Surrogate-model predictions

Crystal & Theory & Work of interfacial separation [J m-2] \\
\hline
PrOI(001) on top of InGaAs2(100) [zincblende (110)] & ML-r2SCAN+rVV10 & 0.24 \\
HfSi(110) on top of Gd2BiO2(001) & ML-r2SCAN+rVV10 & 2.21 \\